Surrogate-model predictions

ML-HSE06 predicts that F(i) in the +1 charge state in Ge (diamond-cubic) has an energy barrier for diffusion (excluding formation) of 1.52 eV. estimated r2SCAN predicts that the +2 state of interstitial Nb atoms in SiGe [F-43m] (ordered zinc-blende) has an energy barrier for diffusion (excluding formation) of 2.12 eV. ML-predicted r2SCAN predicts that migration of interstitial H in SrTiO3 [I4/mcm] (tetragonal, charge -1) has a long-range migration barrier of 0.86 eV. ML-predicted HSE06 gives Sn migration by the interstitial mechanism in GaSb [F-43m] (zinc-blende, charge 0) a migration barrier of 0.9 eV. ML-predicted r2SCAN gives Br(N) diffusing via V(N) carrying total charge +3 in Si3N4 [P63/m] (β-phase) a migration barrier of 4.83 eV. ML-estimated r2SCAN predicts that interstitial W in charge state +2 in zinc-blende AlAs has a long-range migration barrier of 1.45 eV. estimated r2SCAN gives O(i) in charge state -2 in MoS2 (bulk 2H) a diffusion barrier of 1.63 eV. ML-estimated r2SCAN predicts that the +1 state of interstitial Ti atoms in bixbyite Y2O3 has a long-range migration barrier of 1.99 eV. ML-r2SCAN predicts that interstitial H atoms in charge state -1 in InGaAs2 [P-4m2] (ordered zinc-blende) has a diffusion barrier of 0.79 eV. estimated HSE06 gives O-site Si with an adjacent O vacancy [-2] in Al2O3 [C2/m] (θ-phase) a migration enthalpy of 4.35 eV. ML-r2SCAN gives Zr migration by the vacancy mechanism in CdTe [F-43m] (zinc-blende, on Cd's site, paired with a vacancy of Cd, charge 0) a rate-limiting migration barrier of 1.33 eV. ML-predicted r2SCAN predicts that interstitial Sb carrying total charge -1 in wurtzite BeO has a migration energy of 1.5 eV. ML-predicted r2SCAN predicts that Sn migration by the interstitial mechanism in ZrO2 [P42/nmc] (tetragonal, charge 0) has a migration barrier of 1.23 eV. ML-predicted r2SCAN predicts that the interstitial Re atom with charge +1 in GaAs [F-43m] (zinc-blende) has a diffusion barrier of 1.15 eV. ML-estimated r2SCAN gives interstitial Be diffusion in ZnSe [F-43m] (zinc-blende, charge +2) a diffusion barrier of 0.69 eV. estimated r2SCAN predicts that interstitial Mo [+2] in ZnTe (zinc-blende) has a rate-limiting migration barrier of 1.04 eV. ML-estimated r2SCAN predicts that the Zn_Ta-V_Ta pair in TaC (rock-salt) has a migration barrier of 4.36 eV. ML-r2SCAN predicts that P_O with a neighbouring V_O in the +1 charge state in HfO2 (monoclinic) has a migration barrier of 2.61 eV. ML-predicted r2SCAN predicts that W on Si moving with a neighbouring V_Si in charge state +3 in 3C-SiC has a rate-limiting migration barrier of 5.46 eV. estimated r2SCAN gives Si in interstitial configuration, q = +4 in rhombohedral YOF a rate-limiting migration barrier of 2.18 eV. ML-estimated r2SCAN gives mobile interstitial Pd in charge state +1 in GaP [F-43m] (zinc-blende) an activation energy for migration of 0.38 eV. estimated r2SCAN gives mobile interstitial Mo carrying total charge +3 in In2O3 [Ia-3] (bixbyite) a migration enthalpy of 1.79 eV. surrogate HSE06 predicts that B(i)^+3 in cuprite Cu2O has a hopping barrier for long-range diffusion of 0.96 eV. ML-r2SCAN predicts that the Pt interstitial [+2] in BN [P63/mmc] (hexagonal) has a hopping barrier for long-range diffusion of 0.54 eV.